{"formula": "Ga4Hf3Pd2(51-2) surface", "sg": "C2/m, #12", "xc": "ML-r2SCAN", "surface energy σ [J/m2]": 1.63}
{"formula": "Al2Sm2Te(0001) surface", "sg": "R-3m, #166", "xc": "ML-r2SCAN+rVV10", "surface energy σ [J/m2]": 1.23}
{"formula": "Li3Pd8(001) surface", "sg": "P-1, #2", "xc": "ML-r2SCAN", "surface energy σ [J/m2]": 1.37}
{"formula": "V3Ni2Ge3", "sg": "Cmcm", "case": "(100) surface", "xc": "ML-r2SCAN", "surface energy σ [J/m2]": 1.87}